Estimates, from a fitted model

Inset: Cr$_8$Si$_3$S$_{11}$; ML-estimated highest phonon frequency = 480 cm⁻¹.